Estimated by a model fitted to DFT

zinc-blende GaSb, first-neighbour pair formed by F at an interstitial site and substitutional Be on the Ga site
functional: ML-HSE06
charge-neutral pair binding energy: 0.67 eV